A fitted model's guesses for materials that may not exist.

BaMg<sub>2</sub>Sb<sub>2</sub> [P-3m1, no. 164], platinum-for-magnesium substitution (PtMg) by ML-HSE06 (remark: further charges may be stable) → acceptor level (0/-) above E<sub>v</sub> 0.66 eV
MgIn<sub>2</sub>S<sub>4</sub> (magnesium thioindate) [Cmcm, no. 63] by ML-r²SCAN → predicted E<sub>gap</sub> 1.27 eV
In0.3125Ga0.6875As0.4375P0.5625/In0.3125Al0.0625Ga0.625P on GaAs(110) by ML-HSE06 with spin–orbit coupling (remark: this method failed a lab check) → conduction-band edge of In<sub>0.3125</sub>Al<sub>0.0625</sub>Ga<sub>0.625</sub>P above that of In<sub>0.3125</sub>Ga<sub>0.6875</sub>As<sub>0.4375</sub>P<sub>0.5625</sub> 0.22 eV
AgSCN [P63mc], (21-30) surface, from the bulk band edges by ML-r²SCAN → ionization energy 5.81 eV